Approximate values from a learned model for materials that may not exist.

Calculations on MgV2O6 [C2/m] with ML-r2SCAN+U+rVV10 yield an estimated band gap of 3.03 eV. With ML-r2SCAN, we obtain for rhombohedral calcium selenide (CaSe3) [No. 166] an estimated band gap of 0.55 eV. With ML-r2SCAN, we obtain for triclinic Sc4MgIr2 intermetallic [No. 1] an estimated band gap of 0.00 eV. With ML-r2SCAN, we obtain for Ni3PdPt8 [R3m] an estimated band gap of 0.00 eV. With ML-r2SCAN, we obtain for trigonal Zn3Ni9Se8S4 [No. 147] an estimated band gap of 0.00 eV. Calculations on monoclinic yttrium tantalum niobium oxide (YTa3NbO8) [No. 5] with ML-r2SCAN yield an estimated band gap of 0.51 eV. Calculations on tetragonal Na10HoSbBr4O7 [No. 139] with ML-r2SCAN (remark: 4f levels left out) yield an estimated band gap of 2.95 eV. With ML-r2SCAN, we obtain for monoclinic Y4AgZnAl2 intermetallic [No. 5] an estimated band gap of 0.00 eV. With ML-r2SCAN, we obtain for triclinic Na2CdSiS4 [No. 2] an estimated band gap of 3.14 eV. With ML-r2SCAN, we obtain for MnAgSn3Hg2Se7 [I-42m] an estimated band gap of 0.00 eV. Calculations on orthorhombic barium manganese lead oxide (Ba2Mn3PbO6) [No. 31] with ML-r2SCAN+rVV10 yield an estimated band gap of 1.31 eV. With ML-r2SCAN, we obtain for monoclinic copper cadmium oxide (Cu2Cd2O5) [No. 15] an estimated band gap of 0.48 eV. Calculations on tetragonal TiAg4Al4 intermetallic [No. 87] with ML-r2SCAN yield an estimated band gap of 0.00 eV. Calculations on CsIn2NiF8 [P-1] with ML-r2SCAN+U yield an estimated band gap of 0.75 eV. With ML-r2SCAN, we obtain for Mn5Al [P-62m] an estimated band gap of 0.00 eV. Calculations on ScMgZn11 [C2/m] with ML-r2SCAN yield an estimated band gap of 0.00 eV.